Task: estimate the ML-r²SCAN+rVV10 result for Bi6ZrO12 (space group R-3, no. 148).
Answer: formation energy per atom -1.59 eV/atom

Task: estimate the ML-r²SCAN with HSE06's shift result for glassy Al–Zr–O–N (39.9 at.% Al, 1.2 at.% Zr, 51.8 at.% O and 7.1 at.% N) (remark: a learned potential made the glass; this method failed a lab check).
Answer: estimated Tauc gap energy ET 5.06 eV

Task: estimate the ML model of a dielectric-dependent hybrid + SOC result for a β-Al0.5In0.25Ga1.25O3/β-(AlxGa1−x)2O3 (x = 0.375) heterostructure on a (001) β-Ga2O3 substrate (remark: this method failed a lab check).
Answer: valence-band offset (β-Al0.5In0.25Ga1.25O3 minus β-Al0.75Ga1.25O3) 0.11 eV

Q: What does ML-r2SCAN give for Sr6Nb12Sn2Pt9Pb (space group Cmc21)?
A: The bulk modulus B is 101 GPa.

Task: estimate the ML-r²SCAN+rVV10 result for C4H6CaO6 (space group P-1, no. 2).
Answer: effective mass of electrons 5.5 m0

Q: What does an ML model of a learned potential give for glassy GaGeSe (atomic ratio Ga:Ge:Se = 11:28:61)?
A: The density (d) is 4.42 g/cm^3.

Task: estimate the ML-HSE06, on the structure from r²SCAN result for Sn2O3 (space group R-3c, no. 167).
Answer: optical dielectric constant ε∞ calculated with HSE06 4.53

Q: What does ML-r2SCAN give for the (210) surface of Ba3SnN (space group Pm-3m)?
A: The E_surf is 0.45 J/m^2.

Task: estimate the ML-r²SCAN+rVV10 result for AsS2 (space group P-1, no. 2) (remark: without LO-TO splitting).
Answer: ω_max(Γ) 481 cm⁻¹

Q: What does an ML model of a dielectric-dependent hybrid + SOC give for a BaxPb1−xSnO3 (x = 0.5)/Ba0.5Pb0.5Hf0.25Ti0.75O3 heterostructure on a (001) KTaO3 substrate (remark: this method failed a lab check)?
A: The conduction-band offset (Ba0.5Pb0.5Hf0.25Ti0.75O3 minus Ba0.5Pb0.5SnO3) is 0.04 eV.

Q: What does ML-HSE06 give for MgZn2Se3 (space group P-1, no. 2)?
A: The high-frequency dielectric constant ε∞ is 5.28.

Task: estimate the ML-r2SCAN result for Hf2Sc3Mn5Co5C10 (space group P3m1, no. 156).
Answer: estimated E_gap 0.00 eV